# Neural-network predictions for known or invented materials (not first-principles results)

ML-DFT-r2SCAN run on Au7Al2Ga2 in C2/m finished: real part ε1 of the complex permittivity for 633 nm light = -16.7
ML-DFT-r2SCAN run on YPd4Zn2Al in R-3m finished: interband imaginary permittivity ε″ at 0.5 eV = 79
ML-r2SCAN+rVV10 run on Ru4GaIn3 in P4/mmm finished: DOS(EF) = 0.81 per eV per atom
ML-r2SCAN+rVV10 with HSE06 band edges run on Zr3Te(100) on top of InGaSb2(100) [zincblende (110)] (remark: this method failed a lab check) finished: barrier height ΦBp = 0.13 eV
ML-DFT-r2SCAN run on IrMg3Mn4 in Pm finished: g(EF) = 0.463 per eV per atom
ML-DFT-r2SCAN run on AgInTeSe in I2_12_12_1, T/K = 300 finished: percent of lattice heat conduction due to interband phonon tunneling = 17.9
ML-r2SCAN+rVV10 run on SiTe2 in C2/m finished: first moment of the normalized phonon density of states = 161 1/cm
ML-DD-RSH-CAM run on C9H7BrO4Zn in C2/c, Va_O (remark: further charges may be stable) finished: (+/0) donor level below the conduction band = 3.47 eV
ML-r2SCAN shifted to the HSE06 gap run on BaHfThBeN4 in P-1 finished: photon energy at which the direct absorption coefficient reaches 10 μm⁻¹ = 3.19 eV
ML-r2SCAN+rVV10 with HSE06 band edges run on P-1 HfZrO4(001) [baddeleyite (001)] on P-4m2 HgCdTe2(112) [zincblende (110)], fit 3 finished: conduction-band edge of HfZrO4 above that of HgCdTe2 = 2.04 eV
ML-DFT-r2SCAN run on Sr3Ho2Sn3S12 in Pmc2_1 finished: electron effective mass along c = 0.34 m0
ML-r2SCAN+rVV10 run on potassium magnesium fluoride (100) with a Ba2ZnN2(001) overlayer finished: interfacial dipole = -1.74 eV